Machine-learning estimates, not calculations

With ML-predicted r2SCAN+rVV10, we obtain for a cubic LuMg(111)/tetragonal TbVO4(110) stack (remark: this method failed a lab check: work of separation) an interfacial work of separation of 2.31 J m⁻². With ML-predicted r2SCAN+rVV10, we obtain for a rhombohedral RbPrSe2(10-14)/cubic FeSi(110) stack an interfacial work of separation of 1.02 J m⁻². With ML-predicted r2SCAN+rVV10, we obtain for a tetragonal Nb21S8(110)/cubic Nb(110) stack an interfacial work of separation of 4.2 J m⁻². Calculations on a hexagonal BaAg5(0001)/tetragonal VNi3(112) stack with ML-predicted r2SCAN+rVV10 yield an interfacial work of separation of 2.7 J m⁻². Calculations on Pnma BiCuS2(001) on C2/c LaNbO4(110) with ML-predicted r2SCAN+rVV10 yield an interfacial work of separation of 0.7 J m⁻². With ML-predicted r2SCAN+rVV10, we obtain for an orthorhombic Ti9Se2(100)/tetragonal Sr2TiO4(110) stack (remark: this method failed a lab check: work of separation) an interfacial work of separation of 2 J m⁻². Calculations on the KMgF3(110)/K(110) interface with ML-predicted r2SCAN+rVV10 (remark: this method failed a lab check: a work of adhesion's change between two substrates) yield an interfacial work of separation of 0.38 J m⁻². With ML-predicted r2SCAN+rVV10, we obtain for a tetragonal Nb5Si3(100)/monoclinic Ta2O5(111) stack (remark: this method failed a lab check: work of separation) an interfacial work of separation of 2.22 J m⁻². With ML-predicted r2SCAN+rVV10, we obtain for a tetragonal Cu2ZnGeSe4(101)/cubic NaCl(100) stack an interfacial work of separation of 0.21 J m⁻². Calculations on the rutile-structured TiO2(100)/Pb(111) interface with ML-predicted r2SCAN+rVV10 (remark: this method failed a lab check: a work of adhesion's change between two substrates) yield an interfacial work of separation of 0.47 J m⁻². With ML-predicted r2SCAN+rVV10, we obtain for Immm K2PtS2(011) on P4/nmm BiOF(001) an interfacial work of separation of 0.39 J m⁻². With ML-predicted r2SCAN+rVV10, we obtain for a cubic Ag(100)/rhombohedral RbErS2(10-14) stack (remark: this method failed a lab check: work of separation) an interfacial work of separation of 0.79 J m⁻². Calculations on a monoclinic TaS3(10-2)/monoclinic Nb2Se3(10-1) stack with ML-predicted r2SCAN+rVV10 yield an interfacial work of separation of 0.36 J m⁻². Calculations on a tetragonal TiGa3(112)/tetragonal Gd2BiO2(101) stack with ML-predicted r2SCAN+rVV10 yield an interfacial work of separation of 1.47 J m⁻². With ML-predicted r2SCAN+rVV10, we obtain for an orthorhombic YF3(111)/monoclinic As2Te3(001) stack an interfacial work of separation of 0.37 J m⁻². Calculations on a tetragonal FePt(101)/orthorhombic NiSi(011) stack with ML-predicted r2SCAN+rVV10 yield an interfacial work of separation of 3.13 J m⁻². Calculations on a cubic TaIr3(100)/trigonal Er2O2Se(01-11) stack with ML-predicted r2SCAN+rVV10 (remark: this method failed a lab check: work of separation) yield an interfacial work of separation of 2.08 J m⁻². Calculations on Cu3Au(111) on NaTaO3(010) (orthorhombic perovskite structure) with ML-predicted r2SCAN+rVV10 (remark: this method failed a lab check: a work of adhesion's change between two substrates) yield an interfacial work of separation of 0.61 J m⁻². Calculations on a cubic CsPbCl3(100)/cubic ZnGa2O4(100) stack with ML-predicted r2SCAN+rVV10 yield an interfacial work of separation of 1.12 J m⁻². With ML-predicted r2SCAN+rVV10, we obtain for a cubic ScAs(100)/cubic LaCd(110) stack an interfacial work of separation of 1.46 J m⁻². Calculations on R-3m KDyS2(0001) on R-3m RbLuSe2(11-20) with ML-predicted r2SCAN+rVV10 yield an interfacial work of separation of 0.4 J m⁻². With ML-predicted r2SCAN+rVV10, we obtain for a tetragonal Ti5Si4(001)/cubic LiZn(100) stack an interfacial work of separation of 2.37 J m⁻². Calculations on a cubic SnTe(111)/SiO2(100) [P43212] stack with ML-predicted r2SCAN+rVV10 yield an interfacial work of separation of 2.05 J m⁻². Calculations on a trigonal HfS2(0001)/tetragonal CdZnTe2(100) [zincblende (110)] stack with ML-predicted r2SCAN+rVV10 yield an interfacial work of separation of 0.21 J m⁻². Calculations on an orthorhombic Ir2Si(001)/cubic InTe(110) stack with ML-predicted r2SCAN+rVV10 yield an interfacial work of separation of 2.06 J m⁻². Calculations on Fd-3m LaPt2(110) on P-3m1 Er2O2Se(01-11) with ML-predicted r2SCAN+rVV10 (remark: this method failed a lab check: work of separation) yield an interfacial work of separation of 1.36 J m⁻². With ML-predicted r2SCAN+rVV10, we obtain for a hexagonal Ru(10-10)/trigonal CaMg2N2(10-11) stack (remark: this method failed a lab check: work of separation) an interfacial work of separation of 1.86 J m⁻². Calculations on Pm-3m YbHg(100) on Pnma HfSi(110) with ML-predicted r2SCAN+rVV10 yield an interfacial work of separation of 1.93 J m⁻². Calculations on Pm-3m SrMg(111) on P63/mmc Sc2O2S(0001) with ML-predicted r2SCAN+rVV10 (remark: this method failed a lab check: work of separation) yield an interfacial work of separation of 0.91 J m⁻². With ML-predicted r2SCAN+rVV10, we obtain for a cubic KCl(100)/rhombohedral Bi2Te3(0001) stack an interfacial work of separation of 0.19 J m⁻². Calculations on a tetragonal MgF2(110)/cubic Rb2PtCl6(100) stack with ML-predicted r2SCAN+rVV10 yield an interfacial work of separation of 0.18 J m⁻². Calculations on a cubic Ni(110)/tetragonal Mo3B2(201) stack with ML-predicted r2SCAN+rVV10 yield an interfacial work of separation of 4.79 J m⁻².